Surrogate-model predictions

{"compound": "monoclinic ZrO2", "space_group": "P21/c", "system": "first-neighbour pair formed by Y at a site normally held by Zr and one Mn atom in an interstitial position", "method": "estimated HSE06", "binding energy for Y_Zr(-1) + Mn_i(+2) → Y_Zr–Mn_i(+1) [eV]": 0.62}
{"compound": "β-Ga2O3", "system": "interstitial C atom directly beside the Mo-on-Ga substitution", "method": "ML-HSE06", "neutral complex dissociation energy [eV]": 0.63}
{"compound": "wurtzite GaN", "system": "B substituting for Ga immediately neighbouring the Ni_i defect", "method": "ML-estimated HSE06", "binding energy (positive if they attract) (Fermi level at the valence band's top) [eV]": 0.99}
{"compound": "α-quartz SiO2", "system": "Fe_i defect immediately neighbouring a single Mg atom replacing Si", "method": "ML-predicted HSE06", "neutral-state association energy [eV]": 5.4}
{"compound": "3C-SiC", "space_group": "F-43m", "system": "Sb on Si's site next to interstitial Li", "method": "ML-HSE06", "binding energy (positive if they attract) (Sb_Si(+1) + Li_i(+1) → Sb_Si–Li_i(+2)) [eV]": -0.39}
{"compound": "corundum (Al2O3)", "system": "Fe on Al's site next to Fe on Al's site", "method": "estimated HSE06", "complex binding energy for total charge 0 [eV]": 0.29}
{"compound": "monoclinic HfO2", "system": "Br_O-Re_Hf complex", "method": "ML-predicted HSE06", "fixed-charge binding energy for Br_O(+3) + Re_Hf(+3) → Br_O–Re_Hf(+6) [eV]": -1.73}
{"compound": "w-AlN", "system": "interstitial Mn in the first coordination shell of a single Mn interstitial", "method": "ML-estimated HSE06", "fixed-charge binding energy for Mn_i(+2) + Mn_i(+2) → Mn_i–Mn_i(+4) [eV]": -1.06}
{"compound": "zinc-blende InP", "system": "Cl on P's site next to O on P's site", "method": "ML-predicted HSE06", "binding energy (positive if they attract) (Cl_P(+2) + O_P(+1) → Cl_P–O_P(+3)) [eV]": -0.33}
{"compound": "diamond-cubic Ge", "space_group": "Fd-3m", "system": "complex of one B atom in place of a host Ge atom and the Cu_i defect at nearest-neighbour separation", "method": "ML-predicted HSE06", "charge-neutral pair binding energy [eV]": 1.13}
{"compound": "rock-salt MgO", "system": "fluorine replacing an oxygen atom paired with nickel in place of one magnesium atom", "method": "ML-predicted HSE06", "binding energy of the neutral pair [eV]": 2.15}
{"compound": "HfZrO4", "space_group": "Pc", "system": "antimony substituting for zirconium beside sodium on the zirconium site, an ordered alloy", "method": "ML-predicted HSE06", "binding energy with the Fermi level at mid-gap [eV]": 0.67}
{"compound": "InGaZnO4", "space_group": "P2/m", "system": "complex of La in place of one Ga atom and Si in place of one Zn atom, an ordered alloy", "method": "ML-HSE06", "energy gain upon La_Ga(0) + Si_Zn(+2) → La_Ga–Si_Zn(+2) [eV]": 0.21}
{"compound": "zinc-blende GaAs", "space_group": "F-43m", "system": "substitutional Nb on the Ga sublattice beside substitutional As on the Ga sublattice", "method": "ML-predicted HSE06", "binding energy (positive if they attract) (between neutral defects) [eV]": 0.33}
{"compound": "hexagonal La2O3", "space_group": "P-3m1", "system": "nearest-neighbor pair of an I atom occupying an O site and Al on the La site", "method": "surrogate HSE06", "energy released by the reaction Al_La(0) + I_O(-1) → Al_La–I_O(-1) [eV]": 1.3}
{"compound": "diamond (C)", "system": "Lu_C-C_i complex", "method": "ML-estimated HSE06", "binding energy (positive if they attract) (Lu_C(-1) + C_i(-1) → Lu_C–C_i(-2)) [eV]": 2.22}